Surrogate-model predictions for real and hypothetical materials (not calculations).

## CoSi2 (111)/ML MoS2 contact
ML-r²SCAN+rVV10 with HSE06 band edges results
remark: this method failed a lab check
Schottky barrier height for electrons: 0.98 eV

## Na2Ga2Sr5Si16 (P1)
ML-r2SCAN results
E_f: -0.26 eV per atom

## film of BaMgF4 (010) on CaF2 (110)
ML-r²SCAN+rVV10 with HSE06 band edges results
VBO (BaMgF4 − CaF2): -0.43 eV

## Ca4Ni3C4N (C2/m), (13-1) surface
an ML model of the study of adsorption in HSE06+D4 (starting from r²SCAN's structures) results
ΔE_ads of H (HSE06-D4): -0.88 eV

## orthorhombic V12Si3P (Pmmm, no. 47)
ML-r2SCAN results
plasma frequency: 2.95 eV

## film of LuS (100) on CdO (100)
ML-r²SCAN+rVV10 with HSE06 band edges results
remark: this method failed a lab check
Schottky barrier height for electrons: -1.07 eV

## orthorhombic thallium cadmium triiodide (TlCdI3) (Pnma, no. 62), (001)-oriented surface
ML-r2SCAN results
E_vac − E_VBM: 5.97 eV

## (BF3)(PF3) (P212121), (100) surface
ML-r²SCAN+rVV10 results
E_vac − E_VBM: 8.33 eV

## monoclinic Y2UCa3As6 (C2/m, no. 12)
ML-r2SCAN results
conduction-band effective mass: 12.2 m0

## orthorhombic Sr2GeS4 (Ama2, no. 40)
ML-r²SCAN+rVV10 results
remark: without LO-TO splitting
top zone-centre optical mode: 400 cm^-1

## film of PbF2 (110) on rhombohedral InSe (0001)
ML-r²SCAN+rVV10 with HSE06 band edges results
VBO (PbF2 − InSe): -1.42 eV

## film of TiN (001) on scheelite-type LiYF4 (101)
ML-r²SCAN+rVV10 results
remark: this method failed a lab check
work of separation (WoS): 0.71 J/m2

## Fr3ZnH5 (I4/mcm), Gd on Zn's site
ML-r²SCAN with HSE06 band edges results
remark: further charges may be stable; 4f levels left out
ε(-/0) − Ev: 3.00 eV

## triclinic H5Se2S3 (P-1, no. 2), neutral hydrogen-site vacancy (V_H), hydrogen-rich environment
ML-r2SCAN results
formation energy: 0.94 eV

## triclinic V2Co3As2Ru2O18 (P-1, no. 2)
ML-r²SCAN+U results
bulk modulus: 151 GPa

## Cs2RbAsO4 (Imm2)
ML-r2SCAN results
predicted energy band gap: 4.05 eV